Crystal; Symmetry; Case; Functional; Remark; Result
GaSb/In0.625Ga0.375As heterostructure, (001) orientation, at the in-plane lattice constant of AlSb; -; -; ML-HSE06 + SOC; this method failed a lab check; CBM of In0.625Ga0.375As relative to GaSb -0.82 eV
rhombohedral RbLaO2(10-11) on orthorhombic CaBr2(100), coincidence cell 3; -; -; ML-r²SCAN+rVV10 with HSE06 band edges; -; VBM of RbLaO2 relative to CaBr2 1.72 eV
amorphous Al0.8Sr0.2O1.02N0.25 on 4H-SiC; -; -; ML-r²SCAN with hybrid band edges; "a learned potential made the glass; this method failed a lab check"; CBM of Al0.8Sr0.2O1.02N0.25 relative to 4H-SiC 0.64 eV
ZnAu2SiN4; Pna2_1; (010) surface plane; an ML model of the study of adsorption in HSE06+D4 (starting from r²SCAN's structures); -; S* adsorption energy ΔE_ads (hybrid DFT, HSE06+D4) -0.17 eV